## interface of Ga0.5In0.5As with Al0.3125Ga0.6875As0.625Sb0.375, pseudomorphic on ZnSe0.9375Te0.0625(001)
ML-HSE06 with spin–orbit coupling results
remark: this method failed a lab check
ΔEc (Al0.3125Ga0.6875As0.625Sb0.375 relative to In0.5Ga0.5As): 0.73 eV

## interface of Ge0.96875Si0.03125 with Ga0.0625Al0.9375P, pseudomorphic on Ge0.9375Sn0.0625(001)
ML-HSE06 with spin–orbit coupling results
remark: this method failed a lab check
ΔEc (Al0.9375Ga0.0625P relative to Si0.03125Ge0.96875): -0.33 eV

## interface of In0.8125Ga0.1875As0.3125P0.6875 with In0.3125Al0.0625Ga0.625As0.75P0.25, pseudomorphic on In0.125Al0.875As(001)
ML-HSE06 with spin–orbit coupling results
remark: this method failed a lab check
ΔEc (In0.3125Al0.0625Ga0.625As0.75P0.25 relative to In0.8125Ga0.1875As0.3125P0.6875): 0.13 eV

## InAs0.5625P0.4375/AlAs0.6875Sb0.3125 on InAs(110)
ML-HSE06 with spin–orbit coupling results
remark: this method failed a lab check
ΔEc (AlAs0.6875Sb0.3125 relative to InAs0.5625P0.4375): 0.88 eV

## interface of Ga0.1875In0.8125As with GaAs, pseudomorphic on Si0.90625Ge0.09375(001)
ML-HSE06 with spin–orbit coupling results
remark: this method failed a lab check
ΔEc (GaAs relative to In0.8125Ga0.1875As): 0.58 eV

## interface of Ga0.875Al0.125Sb with AlSb, pseudomorphic on GaSb(110)
ML-HSE06 with spin–orbit coupling results
remark: this method failed a lab check
ΔEc (AlSb relative to Al0.125Ga0.875Sb): 0.33 eV

## Si0.84375Ge0.15625/Al0.125Ga0.875As0.25P0.75 on GaAs(001)
ML-HSE06 with spin–orbit coupling results
remark: this method failed a lab check
ΔEc (Al0.125Ga0.875As0.25P0.75 relative to Si0.84375Ge0.15625): 0.59 eV

## Si0.9375Ge0.0625/Si0.59375Ge0.40625 on GaAs(110)
ML-HSE06 with spin–orbit coupling results
remark: this method failed a lab check
ΔEc (Si0.59375Ge0.40625 relative to Si0.9375Ge0.0625): 0.22 eV

## interface of AlSb with Ga0.625Al0.375Sb, pseudomorphic on InP(001)
ML-HSE06 with spin–orbit coupling results
remark: this method failed a lab check
ΔEc (Al0.375Ga0.625Sb relative to AlSb): 0.08 eV

## interface of ZnTe0.625Se0.375 with GaSb, pseudomorphic on GaSb(001)
ML-HSE06 with spin–orbit coupling results
remark: this method failed a lab check
ΔEc (GaSb relative to ZnSe0.375Te0.625): -0.17 eV

## interface of GaSb0.6875As0.3125 with CdSe0.875S0.125, pseudomorphic on InP(001)
ML-HSE06 with spin–orbit coupling results
remark: this method failed a lab check
ΔEc (CdS0.125Se0.875 relative to GaAs0.3125Sb0.6875): -0.61 eV

## interface of GaP0.0625As0.9375 with Ga0.25Al0.75As, pseudomorphic on GaAs0.75P0.25(001)
ML-HSE06 with spin–orbit coupling results
remark: this method failed a lab check
ΔEc (Al0.75Ga0.25As relative to GaAs0.9375P0.0625): 0.05 eV

## interface of Ga0.6875In0.3125As with Ga0.375In0.625As, pseudomorphic on In0.5625Ga0.4375As(001)
ML-HSE06 with spin–orbit coupling results
remark: this method failed a lab check
ΔEc (In0.625Ga0.375As relative to In0.3125Ga0.6875As): -0.10 eV

## interface of Zn0.8125Cd0.1875O with GaN, pseudomorphic on In0.125Ga0.875N(0001)
ML-HSE06 with spin–orbit coupling results
remark: this method failed a lab check
ΔEc (GaN relative to Cd0.1875Zn0.8125O): 0.72 eV

## interface of Sn0.09375Ge0.90625 with In0.3125Al0.5Ga0.1875P, pseudomorphic on Ge(110)
ML-HSE06 with spin–orbit coupling results
remark: this method failed a lab check
ΔEc (In0.3125Al0.5Ga0.1875P relative to Ge0.90625Sn0.09375): 0.29 eV

## interface of In0.625Al0.25Ga0.125As with Zn0.1875Cd0.3125Mg0.5Se, pseudomorphic on InAs(001)
ML-HSE06 with spin–orbit coupling results
remark: this method failed a lab check
ΔEc (Zn0.1875Cd0.3125Mg0.5Se relative to In0.625Al0.25Ga0.125As): 0.52 eV